Rough figures, taken from calculations and perturbed at random.

For Ge incorporated on Ga or In sites at the In$_{0.25}$Ga$_{0.75}$As/GaAs(001) heterojunction interface (1.56×10¹⁴ per cm²), the approximate DFT-r2SCAN impurity segregation energy (interface minus bulk In$_{0.25}$Ga$_{0.75}$As) is 0.0 eV.
In the approximate DFT-HSE06 description of Al in place of Ge or Si at the interface of Si on Si0.75Ge0.25(001) (1.66×10¹⁴ per cm²) (remark: the alloy is an ordered stand-in), the segregation energy from bulk Si is -0.16 eV.
Within approximate DFT-HSE06, the impurity segregation energy (interface minus bulk In$_{0.25}$Ga$_{0.75}$N) for Cd in place of Ga or In at the interface of In0.25Ga0.75N on GaN(0001) (2.85×10¹⁴ per cm²) (remark: a nearly equal site gives another shift) comes to 0.1 eV.
Result for B substituting for Ge or Si at the Si$_{0.75}$Ge$_{0.25}$/Si(110) heterointerface (0.6×10¹⁴ per cm²) (remark: the alloy is an ordered stand-in), approximate DFT-r2SCAN level, segregation energy from bulk Si: -0.1 eV.
Property: impurity segregation energy (interface minus bulk GaAs); system: Zn incorporated on Al or Ga sites at the AlAs/GaAs(001) heterojunction interface (1.56×10¹⁴ per cm²); approximate DFT-HSE06 value: about -0.09 eV.
When Br as an interstitial at the interface of GaAs on Ge(110) (1.46×10¹⁴ per cm²) (remark: another sort of site lies lower) is treated with approximate DFT-HSE06, the segregation energy from bulk Ge is about -0.3 eV.
The segregation energy from bulk Si obtained with approximate DFT-HSE06 for F as an interstitial at the interface of Si0.75Ge0.25 on Si(001) (1.69×10¹⁴ per cm²) (remark: the alloy is an ordered stand-in) is about 0.0 eV.
Approximate DFT-HSE06 puts the impurity segregation energy (interface minus bulk In$_{0.5}$Ga$_{0.5}$P) for S incorporated on As or P sites at the In$_{0.5}$Ga$_{0.5}$P/GaAs(001) heterojunction interface (1.56×10¹⁴ per cm²) at 0.05 eV.
For Se incorporated on As or P sites at the In$_{0.5}$Ga$_{0.5}$P/GaAs(001) heterojunction interface (1.56×10¹⁴ per cm²), the impurity segregation energy (interface minus bulk In$_{0.5}$Ga$_{0.5}$P) expected from approximate DFT-HSE06 is about -0.04 eV.
What does approximate DFT-HSE06 give for the impurity segregation energy (interface minus bulk In$_{0.25}$Ga$_{0.75}$As) of In$_{0.25}$Ga$_{0.75}$As on (001) GaAs with Se substitution for As at the interface (1.56×10¹⁴ per cm²)? 0.04 eV.
For Bi substituting for Si at the interface between GaP and the Si(001) substrate (1.69×10¹⁴ per cm²), we find the approximate DFT-HSE06 segregation energy from bulk Si to be about 0.0 eV.
Within the approximate DFT-r2SCAN approximation, the impurity segregation energy (interface minus bulk GaN) for Sb in place of N at the interface of Al0.25Ga0.75N on GaN(0001) (0.71×10¹⁴ per cm²) takes the value about 0.10 eV.
According to approximate DFT-r2SCAN, the impurity segregation energy (interface minus bulk Si$_{0.5}$Ge$_{0.5}$) for Pb in place of Ge or Si at the interface of Si0.5Ge0.5 on Si(001) (0.84×10¹⁴ per cm²) (remark: the alloy is an ordered stand-in) equals -0.01 eV.
The short answer is that the approximate DFT-r2SCAN impurity segregation energy (interface minus bulk GaAs) for Ge incorporated on Ga or In sites at the In$_{0.5}$Ga$_{0.5}$P/GaAs(001) heterojunction interface (0.78×10¹⁴ per cm²) is about -0.06 eV.
Note on interstitial Na at the GaAs/Ge(001) interface (0.78×10¹⁴ per cm²): segregation energy from bulk Ge with approximate DFT-r2SCAN is about -0.05 eV.
For interstitial H at the Si$_{0.75}$Ge$_{0.25}$/Si(001) interface (0.84×10¹⁴ per cm²) (remark: the alloy is an ordered stand-in), the impurity segregation energy (interface minus bulk Si$_{0.75}$Ge$_{0.25}$) expected from approximate DFT-r2SCAN is about -0.02 eV.
Approximate DFT-r2SCAN puts the impurity segregation energy (interface minus bulk In$_{0.5}$Al$_{0.5}$As) for Zn_Al, Zn_Ga or Zn_In at the In$_{0.5}$Al$_{0.5}$As/In$_{0.5}$Ga$_{0.5}$As(001) interface (0.72×10¹⁴ per cm²) at -0.2 eV.
